Calculated results with some random noise added

When a pair made of a vanadium substitutional on Si and a F interstitial in 4H-silicon carbide (P63mc) is calculated with approximate HSE06, the binding energy of the complex (vanadium_Si[0] + F_i[+1] → (vanadium_Si–F_i)[+1], positive means attraction) is 1.61 eV.
We ran approximate HSE06 on the Ca_Al-V_Al complex in alpha-Al2O3 (remark: Ca_Al–v_Al(+1) can rearrange into a lower defect; a lower state of Ca_Al–v_Al(+1) may be missing; Ca_Al–v_Al(0) can rearrange into a lower defect; Ca_Al–v_Al can rearrange into a lower defect) and found that its +1/0 thermodynamic level below the CBM is 6.65 eV.
When substitutional Nb on the Hf sublattice beside F in place of one O atom in m-HfO2 is calculated with approximate HSE06, the binding energy in the neutral charge state is 0.94 eV.
When substitutional Si on the Zr sublattice next to a V_O vacancy in monoclinic ZrO2 is calculated with approximate HSE06, the energy of the -1/-2 transition below the conduction band bottom is 0.29 eV.